The numbers that follow are not calculations or measurements: all are machine-learned estimates of what the specified method would give. Some random noise has been added.

In the surrogate DFT-HSE06 description of diamond-cubic Ge containing the C_i defect attached to the Sn4V cluster, the trap binding energy (last interstitial only, all species neutral, positive if trapped) is about 4.0 eV.
Checked the surrogate DFT-HSE06 pair binding energy (neutral defects, positive means attraction) for the Zn interstitial complexed with the O interstitial (Zn$_\text{i}$–O$_\text{i}$) in zinc blende Si$_{0.5}$Ge$_{0.5}$ (an ordered alloy) and got 0.98 eV.
The surrogate DFT-HSE06 number for the binding energy (positive if they attract) (between neutral defects) of a defect pair of Nb on a lattice site and a vanadium interstitial in diamond-cubic Ge is 2.3 eV.
Surrogate DFT-HSE06 predicts the binding energy E$_b$ (positive means attraction) for neutral defects for a pair made of a Mn interstitial and Pt on a lattice site (Mn$_{i}$–Pt$_{Si}$) in diamond cubic Si to be 1.75 eV.
For the cluster binding energy (isolated neutral vacancy and dopants minus the neutral cluster) of a vacant site bordered by three C and one B in substitutional positions in diamond cubic Si (Fd-3m), surrogate DFT-HSE06 yields 2.1 eV.
Note that the surrogate DFT-HSE06 binding energy (positive if they attract) (between neutral defects) for the palladium–molybdenum complex (Pd_Ge–Mo_i) in diamond-cubic Ge (#227) is about 2.0 eV.
For diamond cubic Si (Fd-3m) containing the Nb interstitial attached to the vacancy-centred S2V cluster, surrogate DFT-HSE06 gives the trap binding energy (last interstitial only, all species neutral, positive if trapped) as 2.2 eV.
For interstitial Cl trapped by a vacancy whose nearest neighbours include two Bi in germanium (Ge), the surrogate DFT-HSE06 trapping energy (energy released when the neutral cluster binds one more neutral interstitial) is about 2.58 eV.
